ML estimates for possibly hypothetical materials (not simulated directly):

According to ML-HSE06 + SOC, the junction between Ga0.3125In0.6875As and AlSb0.875As0.125, pseudomorphic on GaSb(001) (remark: this method failed a lab check) has a hole barrier from the first layer into the second of -0.01 eV.
According to ML-HSE06 + SOC, the junction between Ga0.4375In0.5625P and In0.5Ga0.5As0.75P0.25, pseudomorphic on Si0.59375Ge0.40625(001) (remark: this method failed a lab check) has a hole barrier from the first layer into the second of -0.48 eV.
At the ML-HSE06 + SOC level, the junction between Ge0.125Si0.875 and Ge0.0625Si0.9375, pseudomorphic on AlP0.625Sb0.375(001) (remark: this method failed a lab check) shows a hole barrier from the first layer into the second of 0.03 eV.
According to ML-HSE06 + SOC, AlAs0.8125Sb0.1875/Al0.5Ga0.5As on AlP0.875Sb0.125(001) (remark: this method failed a lab check) has a hole barrier from the first layer into the second of 0.11 eV.